{"formula": "Nb5Sn4(110) slab", "sg": "#87", "xc": "an ML model of the study of adsorption in HSE06 (starting from r2SCAN+rVV10's structures)", "HSE06 adsorption energy of S [eV]": -1.33}
{"formula": "KSb(PO4)2", "sg": "#148", "case": "V(O)^×, O-rich growth conditions", "xc": "ML-r2SCAN meta-GGA", "formation enthalpy [eV]": 3.56}
{"formula": "largely disordered AlHf gate electrode on Al2O3, interfacial oxygen 7 nm⁻²", "xc": "ML-r2SCAN meta-GGA", "remark": "a learned potential made the glass; this method failed a lab check", "effective workfunction Φ_eff [eV]": 3.38}
{"formula": "Ca23PbW7PoO48", "sg": "P-1", "case": "at 300 K", "xc": "ML-r2SCAN meta-GGA", "κ_lat without phonon-isotope scattering [W m-1 K-1]": 2.36}